Machine-learning estimates, not calculations

baddeleyite-type HfO2, nitrogen substituting for oxygen next to a missing hafnium atom
functional: ML-predicted HSE06
equilibrium binding energy at the conduction band's bottom: -1.02 eV

3C-SiC, complex of chlorine in place of one carbon atom and a Cl_C substitution
functional: ML-HSE06
energy gain upon Cl_C(+2) + Cl_C(+2) → Cl_C–Cl_C(+4): -0.93 eV